Estimated by a model fitted to DFT

estimated HSE06 run on A-La2O3, Al-on-La substitution next to the Be interstitial (remark: shallow levels aren't counted) finished: position of the +2/0 level above the VBM = 4.05 eV
ML-HSE06 run on tetragonal SrTiO3, Ga_Ti-Sn_Sr complex finished: charge-neutral pair binding energy = 2.18 eV
surrogate r2SCAN run on TiN, As(Ti) diffusing via V(Ti), rock-salt finished: migration barrier = 3.35 eV
ML-estimated HSE06 run on Al2O3 (C2/m), interstitial Ge in charge state +2, θ-phase finished: rate-limiting migration barrier = 0.86 eV
ML-estimated HSE06 run on zinc-blende GaSb, Ga_Sb-F_i pair finished: charge-neutral pair binding energy = 0.99 eV
ML-estimated HSE06 run on rock-salt MgO, scandium on the magnesium site next to an extra, interstitial nickel atom finished: fixed-charge binding energy for Sc_Mg(+1) + Ni_i(+2) → Sc_Mg–Ni_i(+3) = -1.05 eV
ML-estimated HSE06 run on 4H-SiC, Pd_Si-Cl_i complex (remark: shallow levels aren't counted) finished: +1/0 charge-state transition energy above the VBM = 0.69 eV
ML-predicted HSE06 run on zinc-blende CdTe (F-43m), nearest-neighbor pair of Zn on the Cd site and Re on the Cd site (remark: shallow levels aren't counted) finished: energy of the +1/0 transition below the conduction band bottom = 0.25 eV
surrogate HSE06 run on rutile GeO2, Sb(i) carrying total charge +5 finished: hopping barrier for long-range diffusion = 1.98 eV
surrogate HSE06 run on monoclinic HfO2, substitutional nitrogen on the oxygen sublattice beside a Br_O substitution finished: binding energy of the 0 complex = 0.42 eV
ML-HSE06 run on wurtzite ZnO, complex of B in place of one Zn atom and Na on the Zn site finished: binding energy when E_F lies at the valence band's top = 0.79 eV
ML-predicted HSE06 run on bulk 2H-WS2, nearest-neighbour pair of a single Mn interstitial and Li at a site normally held by W finished: fixed-charge binding energy for Li_W(-2) + Mn_i(+1) → Li_W–Mn_i(-1) = 3.07 eV
estimated HSE06 run on SiGe, ordered as zinc blende (the real alloy is random), V_Ge defect immediately neighbouring the K_Si substitutional defect (remark: shallow levels aren't counted) finished: -1/-2 thermodynamic level (from VBM) = 0.85 eV
estimated HSE06 run on wurtzite GaN, Ni interstitial and P at a site normally held by N on neighbouring sites (remark: shallow levels aren't counted) finished: +1/0 thermodynamic level (from VBM) = 1.87 eV
ML-estimated r2SCAN run on Rh (Fm-3m), Ge on the Rh site paired with a Rh vacancy, fcc finished: migration enthalpy = 1.51 eV
estimated HSE06 run on crystalline InGaZnO4, with Ga and Zn ordered in rows, cadmium replacing an indium atom paired with iron at a zinc site finished: binding energy with pair and constituents neutral = 1.99 eV